Surrogate-model predictions

{"formula": "monoclinic MoO₂(101̄) on ZrSi₂(001)", "xc": "estimated r2SCAN+rVV10", "work of separation (WoS) [J m-2]": 1.91}
{"formula": "P63/mcm Hf5Ge3(10-10) on I4/mcm Co2B(101)", "xc": "estimated r2SCAN+rVV10", "work of separation (WoS) [J m-2]": 4.63}
{"formula": "Ag₃AsS₄(010) on AlP(111)B", "xc": "estimated r2SCAN+rVV10", "work of separation (WoS) [J m-2]": 1.59}
{"formula": "MnIr(112) on MnPd(101)", "xc": "estimated r2SCAN+rVV10", "work of separation (WoS) [J m-2]": 4.35}
{"formula": "ThNi₂(0001) on Nb₂GaC(0001)", "xc": "estimated r2SCAN+rVV10", "work of separation (WoS) [J m-2]": 4.98}
{"formula": "hexagonal YSi₂(112̄0) on LuPd(100)", "xc": "estimated r2SCAN+rVV10", "work of separation (WoS) [J m-2]": 2.55}
{"formula": "InGaSb₂(100) [zincblende (110)] on Sr₃BiN(100)", "xc": "estimated r2SCAN+rVV10", "work of separation (WoS) [J m-2]": 0.98}
{"formula": "P63/mmc Cr2AlC(0001) on Pnma Ni2Si(001)", "xc": "estimated r2SCAN+rVV10", "work of separation (WoS) [J m-2]": 4.9}
{"formula": "LaMg₂(100) on Pd₃Sn(100)", "xc": "estimated r2SCAN+rVV10", "work of separation (WoS) [J m-2]": 3.37}
{"formula": "P4/mbm Mo3B2(100) on Pna21 ZnCl2(010)", "xc": "estimated r2SCAN+rVV10", "remark": "this method failed a lab check: work of separation", "work of separation (WoS) [J m-2]": 2.17}
{"formula": "Tl(0001) on ZnO(10−10) (wurtzite structure)", "xc": "estimated r2SCAN+rVV10", "remark": "this method failed a lab check: a work of adhesion's change between two substrates", "interfacial cleavage energy [J m-2]": 0.77}
{"formula": "Ir(110) on ZrNi₃(0001)", "xc": "estimated r2SCAN+rVV10", "work of separation (WoS) [J m-2]": 5.1}